Estimates, from a fitted model

# ML-estimated C_12 [GPa]; ML-estimated Debye temperature Θ_D [K]
Te₀.₉₅Se₀.₀₅ | 9.2 152
V₄Tm₂Zn₄O₁₇ | 70 396
CoGeTl₂ | 48.9 177
Cr2C | 117 662
Ni₃.₀₄Al₀.₈₃₆In₀.₀₄₄Ta₀.₀₈ | 151 452
ScGaOs | 114 316
Mn₁.₂₄Zn₂.₇₆ | 63 349
CrRhRu | 170 463
Nd₀.₉₆Sm₀.₀₄Mg₂ | 26.1 258
Ca₂ScF₇ | 45.1 472
CaZrTe₃O₉ | 21.0 301
Cs₂Pd₂Br₃Cl₃ | 9.6 130
Si₃SeO₉ | 15.8 429
Sc₂AlH₉ | 23.6 682
Rb₂AgBiBr₆ | 18.4 139
ScOsGe₀.₈Si₀.₂ | 115 362